formula & space group & theory & hole effective mass [m0] \\
\hline
indium dibromide (InBr$_{2}$) & #12 & ML-r²SCAN & 1.4 \\
cesium dodecachlorododecaborate (Cs$_{2}$B$_{12}$Cl$_{12}$) & #148 & ML-r²SCAN & 17 \\
Sr$_{2}$ScHO$_{3}$ & #107 & ML-r²SCAN & 2.0 \\
CsLiAu$_{2}$ZrTe$_{4}$ & #3 & ML-r2SCAN+rVV10 & 0.7 \\
lithium calcium germanate (Li$_{2}$CaGeO$_{4}$) & #152 & ML-r²SCAN & 6 \\
CaZnTeSe & #9 & ML-r2SCAN+rVV10 & 0.8 \\
K3Tl(NO3)4 & R32 & ML-r²SCAN & 9 \\
C$_{14}$H$_{10}$ClNO$_{2}$ & #9 & ML-r2SCAN+rVV10 & 10 \\
barium hexafluorogermanate (BaGeF$_{6}$) & #225 & ML-r²SCAN & 10 \\
Fr$_{2}$KGdBr$_{6}$ & #225 & ML-r2SCAN+rVV10 & 2.4 \\
C$_{7}$H$_{14}$N$_{4}$O$_{5}$S & #1 & ML-r2SCAN+rVV10 & 10 \\
Na$_{2}$SrZnAs$_{2}$ & #26 & ML-r²SCAN & 0.5 \\
Ga$_{3}$H$_{12}$C$_{6}$Cl$_{6}$O$_{10}$ & #59 & ML-r2SCAN+rVV10 & 10 \\
sodium cobalt pyrophosphate (Na$_{2}$CoP$_{2}$O$_{7}$) & #113 & ML-r2SCAN+U & 17 \\
SrZnSe$_{2}$ & #63 & ML-r2SCAN+rVV10 & 0.7 \\
Fr$_{2}$PdSe$_{2}$ & #87 & ML-r2SCAN+rVV10 & 1.6 \\
PrNbW$_{6}$O$_{20}$ & #15 & ML-r2SCAN+U & 2.6 \\
K$_{3}$Rb$_{2}$H$_{5}$I$_{4}$F$_{6}$ & #5 & ML-r²SCAN & 3 \\
Si$_{2}$Se$_{3}$ & #1 & ML-r2SCAN+rVV10 & 1.7 \\
ordered Cs$_{0.4}$K$_{0.6}$Br & #12 & ML-r2SCAN+rVV10 & 4 \\
Ba(BF4)2 & C2/m & ML-r²SCAN & 12 \\
Rb$_{2}$CuAg$_{2}$Br$_{2}$Cl$_{3}$ & #63 & ML-r2SCAN+rVV10 & 1.8 \\
Cs3Sr4Li3Np2O12 & Cc & ML-r²SCAN & 37 \\
RbAgH$_{2}$Cl$_{4}$ & #23 & ML-r2SCAN+rVV10 & 4 \\
Ba3ZrF10 & Cmcm & ML-r²SCAN & 15 \\
La2(HAsO3)3·H2O & C2/c & ML-r²SCAN & 9 \\
Rb$_{2}$IrF$_{6}$ & #164 & ML-r²SCAN & 22 \\
K2Mg2InCl7 & I4/mmm & ML-r2SCAN+rVV10 & 2.2 \\
Rb$_{2}$VO$_{3}$ & #12 & ML-r²SCAN & 18 \\
Cs$_{3}$InGaAs$_{3}$ & #67 & ML-r²SCAN & 1.3 \\
KRh(SO$_{4}$)$_{2}$ & #147 & ML-r²SCAN & 7 \\
Rb2Ni3Cl8 & C2/m & ML-r2SCAN+U & 7 \\